Neither calculated nor measured, every value below is a machine-learned model's estimate of what the named method would find. Some random noise has been added.

Density functional theory with surrogate HSE06 puts the complex binding energy (neutral pair from neutral constituents, positive = bound) for Hf on Ge's site next to interstitial Cu in diamond-cubic Ge (Fd-3m) at about 0.72 eV.
Evaluating the vacancy-dopant cluster binding energy (amount by which the neutral cluster lies below all its isolated neutral parts) for a vacancy with three Se and one Al on neighbouring lattice sites in silicon (Si) with surrogate HSE06 gives 8.55 eV.
With exchange and correlation described by surrogate HSE06, the E_bind for neutral pair from neutral constituents (> 0 is attractive) for a complex of Cl on a lattice site and Co on a lattice site (ClSi–CoSi) in silicon is 1.92 eV.
Note on Si containing one iron atom in an interstitial position attached to a cluster of three B substituted next to a vacancy: interstitial detachment energy (cost of moving the added interstitial far from the cluster, all species neutral) with surrogate HSE06 is about 3.0 eV.
With the surrogate HSE06 functional, the total complex binding energy (summed formation energies of the neutral constituents minus that of the neutral cluster) for a single SAs3V defect in diamond cubic Si (Fd-3m) works out to 7.94 eV.
For the pairing energy (energy cost of separating the pair) for neutral pair from neutral constituents for an interstitial W atom next to a Cl substitutional in diamond cubic elemental silicon, the surrogate HSE06 value is 2.3 eV.
[surrogate HSE06] The interstitial binding energy (relative to the existing neutral cluster and a distant neutral interstitial, positive if bound) for a complex of one vacancy and four B on adjoining lattice sites in Si with the hydrogen interstitial attached is 2.7 eV.
Note that the surrogate HSE06 association energy for neutral pair from neutral constituents (energy released on pairing) for Nb at an interstitial site next to O at an interstitial site in diamond cubic Si is 0.46 eV.
With the surrogate HSE06 functional, the E_b for neutral defects (positive means attraction) for a Cd–Se defect pair (CdGe–SeGe) in zinc-blende Si0.5Ge0.5 (alloy with ordered site occupancy) works out to 1.3 eV.
The surrogate HSE06 binding energy of the complex for neutral defects (positive means attraction) for an interstitial H atom next to a Na dopant on a Si site in zinc-blende Si0.5Ge0.5 (an ordered alloy) is 2.3 eV.
Evaluating the binding energy of the added interstitial for the niobium interstitial added to the Be2V cluster in diamond cubic Si (Fd3̄m, No. 227) (remark: all defects neutral) with surrogate HSE06 gives 2.5 eV.
Our surrogate HSE06 estimate of the pair binding energy (energy released on pairing) for neutral pair from neutral constituents for the Pd_Si–Hf_Si pair in zinc-blende Si₀.₅Ge₀.₅ (F4̄3m, alloy with ordered site occupancy) is 1.2 eV.
